Surrogate-model predictions

formula, symmetry, case, functional, remark, result
wurtzite AlN, P6₃mc, (Niᵢ + V_N) complex, ML-hybrid DFT (HSE06), -, binding energy Eb for V_N⁺¹ + Niᵢ⁰ ⇌ (V_N-Niᵢ)⁺¹ (positive if bound) 1.19 eV
diamond cubic Si, -, (Oᵢ + Naᵢ) complex, ML-hybrid DFT (HSE06), -, binding energy Eb for neutral pair from neutral constituents (positive if bound) 0.35 eV
2H-WSe₂, -, (Kᵢ + Zr_W) complex, surrogate hybrid DFT (HSE06), shallow levels aren't counted, ε(0/-1) − Ev 0.18 eV
diamond-cubic Ge, Fd-3m, (Liᵢ + Bi_Ge) complex, surrogate hybrid DFT (HSE06), -, binding energy Eb for neutral pair from neutral constituents (positive if bound) 0.06 eV